Machine-learning estimates, not calculations

Compound & Theory & W_sep [J/m²] \\
\hline
IrGe(001)/MoC(10-10) & ML-r2SCAN+rVV10 & 3.2 \\